Output of a DFT surrogate for real and hypothetical materials (not calculations)

Crystal & Case & Method & Remark & Result \\
\hline
bcc La & isolated S solute atom & ML-DFT (r2SCAN) & - & E$_{sol}$ relative to the pure solute element -2.8 eV \\
stack with Ti oxide between amorphous SiO$_2$ and amorphous HfO$_2$ & - & ML-DFT (r2SCAN) & a learned potential made the glass; this method failed a lab check; the HfO2 is largely crystalline & threshold voltage shift -0.09 V \\
amorphous Sc$_{0.33}$La$_{0.29}$Ta$_{0.22}$Te$_{0.16}$O$_{0.9}$N$_{0.6}$ & - & ML-r2SCAN with HSE06's shift & a learned potential made the glass; this method failed a lab check & estimated Tauc gap 3.2 eV \\
amorphous Sc49Si36Hf15 oxynitride with 20% N & - & ML-DFT (r2SCAN) & a learned potential made the glass & zero-frequency dielectric constant 14 \\